Formula; Space group; Case; Theory; Remark; ε(0/+1) − Ev [eV]
Sr2CuSe2F; R-3m; Sr on the Cu site; ML-DD-RSH-CAM; further charges may be stable; 3.10
K2AgSb; Cmcm; Na on K's site; ML-r2SCAN+rVV10 with HSE06 band edges; further charges may be stable; 0.01
CdS2; Pa-3; I on S's site; ML-HSE06; further charges may be stable; 0.62
BaY2Si2S8; Cc; Zr atom occupying an Y lattice site; ML-DD-RSH-CAM; further charges may be stable; 2.72
CaIr2P2; P3221; interstitial H; ML-DD-RSH-CAM; further charges may be stable; 0.58
Li2CN2; I4/mmm; interstitial Cu; ML-HSE06; further charges may be stable; 2.87
RhP2; P21/c; missing Rh atom; ML-r2SCAN with HSE06 band edges; further charges may be stable; 0.33
Nb2Pd3Se8; Pbam; La atom occupying a Pd lattice site; ML-r2SCAN with HSE06 band edges; further charges may be stable; 0.83
HgZn3Te4; P-4m2; In atom occupying a Zn lattice site; ML-DD-RSH-CAM; further charges may be stable; 1.78
Sr7Zr(BO3)6; R-3; Nb on Zr's site; ML-HSE06; further charges may be stable; 3.15
GaAlP2; R3m; Si atom occupying an Al lattice site; ML-DD-RSH-CAM; further charges may be stable; 2.35
BaMg5As4; P-3m1; Se atom occupying an As lattice site; ML-r2SCAN with HSE06 band edges; further charges may be stable; 1.38
BaNb2O6; P21/c; Na atom occupying an O lattice site; ML-r2SCAN with HSE06 band edges; further charges may be stable; 3.95
SrAlF5; C2/c; missing F atom; ML-DD-RSH-CAM; further charges may be stable; 8.97
ZnRh2O4; Fd-3m; Sn on Rh's site; ML-r2SCAN with HSE06 band edges; further charges may be stable; 2.60
VCuAgAsSe3Cl3; P1; Ho atom occupying an Ag lattice site; ML-r2SCAN with HSE06 band edges; "further charges may be stable; 4f levels left out"; 1.00